Machine-learned estimates follow: all values approximate what the named method would give, and none is a calculation or measurement. Some random noise has been added.

As for the defect in Ge made by adding the Zr_i defect to a single SbV defect, the capture energy (drop in energy on adding one neutral interstitial to the neutral cluster) with ML-DFT-HSE06 comes out at 3.02 eV.
For a manganese-vacancy complex (Mn_Si–v_Si) in diamond cubic Si (Fd-3m), the binding energy Eb (neutral defects, > 0 is attractive) expected from ML-DFT-HSE06 is 2.28 eV.
What does ML-DFT-HSE06 give for the binding energy of the complex for neutral pair from neutral constituents (positive = bound) of the Bi–Cr complex (Bi(Si)–Cr(Si)) in zinc-blende Si₀.₅Ge₀.₅ (F4̄3m, ordered alloy)? 1.64 eV.
Going by ML-DFT-HSE06, the overall binding energy for a cluster of one C and one Ga substituted next to a vacancy in diamond cubic Si (Fd-3m) (remark: all defects neutral) should be 1.82 eV.
If ML-DFT-HSE06 is used for the Re(Ge)–Cd(Ge) complex in germanium (Ge), the resulting binding energy Eb (neutral pair from neutral constituents, positive means attraction) is about -0.14 eV.
